Formula	Symmetry	Theory	ρ × λ (worst axis) [×10⁻¹⁶ Ω m²]
Al2Ge	P-62m	ML-r2SCAN meta-GGA	12
Sc₁₂Ni₂P₂Se₃	Imm2, orthorhombic	ML-r2SCAN meta-GGA	92
Zr₃Ir₂Ru	P4/mmm, tetragonal	ML-r2SCAN meta-GGA	14
Sr₃Cu₂Au	P3̄m1, trigonal	ML-r2SCAN meta-GGA	13